1. La3AcO6 (space group Cmc21), at 300 K: ML-r²SCAN+U isotopically pure lattice thermal conductivity 2.83 W/m-K
2. HfGeSe₄ (space group Cmc2₁): ML-r²SCAN+rVV10 κL (avg., isotopically pure, 300 K, r2SCAN-BTE) 5.5 W/m-K
3. SrPdP2O7 (space group P-31c), at 300 K: ML-r2SCAN meta-GGA isotopically pure lattice thermal conductivity 2.62 W/m-K
4. A-site-ordered spinel Cr₄InCuS₈, at 300 kelvin: ML-r2SCAN meta-GGA isotopically pure lattice thermal conductivity 12.4 W/m-K